These calculated values have been blurred a little, so none is exact

Task: estimate the approximate r2SCAN result for interstitial K atoms [+1] in wurtzite AlN (remark: r2SCAN's barrier changed by +0.34 eV from the smaller supercell to the larger, so it may not be converged in the cell's size).
Answer: long-range migration barrier (within the (0 0 1) plane) 0.71 eV

Q: What does approximate HSE06 give for As in place of one Ga atom in zinc-blende GaAs?
A: The +1/0 thermodynamic level (from VBM) is 1.25 eV.

Q: What does approximate HSE06 give for Zn at an In site paired with a vacancy on the O site in bixbyite In2O3?
A: The binding energy (Fermi level at the conduction band's bottom) is 1.38 eV.

Q: What does approximate HSE06 give for the nearest-neighbour pair of one Sb atom in place of a host Si atom and Sb occupying one Si site in silicon?
A: The association energy for Sb_Si(+1) + Sb_Si(+1) + e⁻ → Sb_Si–Sb_Si(+1) is -0.03 eV.

Q: What does approximate HSE06 give for the N_B-O_N pair in hexagonal BN?
A: The E_B (neutral) is 3.82 eV.

Q: What does approximate HSE06 give for the Al_Hf-Ba_Hf complex in monoclinic HfO2 in P21/c (remark: the host may rearrange around Al_Hf–Ba_Hf(0); the host may rearrange around Al_Hf–Ba_Hf(-1))?
A: The distance of the 0/-1 level below the conduction band is 4.66 eV.

Task: estimate the approximate r2SCAN result for interstitial In diffusion in La2O3 in P-3m1 (hexagonal, charge +1).
Answer: kinetic barrier to long-range diffusion (within the (0 0 1) plane) 0.93 eV

Task: estimate the approximate HSE06 result for an Al_Y substitution paired with F in place of one O atom in C-type Y2O3.
Answer: binding energy (positive if they attract) (Al_Y(0) + F_O(-1) → Al_Y–F_O(-1)) 0.78 eV